Estimates, from a fitted model

Hi all, just a reminder that the ML-estimated lattice constant a of LaFe2 [Fd-3m] is 8.29 angstroms.